Surrogate-model predictions

When a Li atom occupying a Si site paired with a N interstitial in 4H-SiC is calculated with surrogate HSE06, the binding energy (positive if they attract) (Li_Si(-3) + N_i(0) → Li_Si–N_i(-3)) is 0.81 eV.